Estimates from a network trained on simulations for known or invented materials:

a-(SiO2)0.83(MgO)0.17 by ML-r²SCAN+rVV10 (remark: a learned potential made the glass) => ⟨CN_cation⟩ 4.1
Sc2PdCu [Pmma] by ML-r2SCAN => absorptive part of the interband relative permittivity at 0.75 eV 30
BaOs(PO4)2 [C2/m, #12] by ML-r2SCAN => combined IR intensity of all vibrational modes 11894 km/mol
Cs2CoAtO6 [C2/m, #12] by ML-r²SCAN+U shifted to the HSE06 gap => Abbe number (ν_d) 10